Estimates for ideal, clean interfaces

Within ML-r2SCAN+rVV10, hexagonal Pt<sub>2</sub>Ge(10-10) with a fcc Pt(111) overlayer is found to have a work of separation (WoS) of 3.4 J m-2.
cubic CsHgF<sub>3</sub>(100) with a hexagonal Re(0001) overlayer was studied in ML-r2SCAN+rVV10 (remark: this method failed a lab check: work of separation), where its work of separation (WoS) equals 2.14 J m-2.
Within ML-r2SCAN+rVV10, cubic ScPdSb(110) with a CsCl-type HoHg(110) overlayer (remark: this method failed a lab check: work of separation) is found to have a work of separation (WoS) of 2.15 J m-2.
Pnma Ni3B(010) on I-42d AgGaS2(101) was studied in ML-r2SCAN+rVV10 (remark: this method failed a lab check: work of separation), where its work of separation (WoS) equals 2.52 J m-2.
Within ML-r2SCAN+rVV10, the CaO(110)/CuZn(110) interface (remark: this method failed a lab check: a work of adhesion's change between two substrates) is found to have an interfacial cleavage energy of 1.41 J m-2.
Within ML-r2SCAN+rVV10, C2/m TaAs2(20-1) on P6/mmm ScB2(11-20) is found to have a work of separation (WoS) of 2.38 J m-2.
Within ML-r2SCAN+rVV10, tetragonal SrGa<sub>4</sub>(103) with a rock-salt InTe(100) overlayer is found to have a work of separation (WoS) of 0.89 J m-2.
Ir(001) on HfSi2(111) (C49 structure) was studied in ML-r2SCAN+rVV10 (remark: this method has passed no lab check, and failed one on pairs that react), where its interfacial cleavage energy equals 5.31 J m-2.
Within ML-r2SCAN+rVV10, hexagonal NbSi<sub>2</sub>(10-10) with an orthorhombic FeAl<sub>6</sub>(001) overlayer is found to have a work of separation (WoS) of 3.16 J m-2.
Within ML-r2SCAN+rVV10, R-3m YOF(01-12) on Fm-3m Mg2Si(111) is found to have a work of separation (WoS) of 0.88 J m-2.
P63/mmc Mg(0001) on P42/mnm V8N(100) was studied in ML-r2SCAN+rVV10, where its work of separation (WoS) equals 2.79 J m-2.
tetragonal MoSi<sub>2</sub>(001) with a rutile IrO<sub>2</sub>(110) overlayer was studied in ML-r2SCAN+rVV10, where its work of separation (WoS) equals 4.02 J m-2.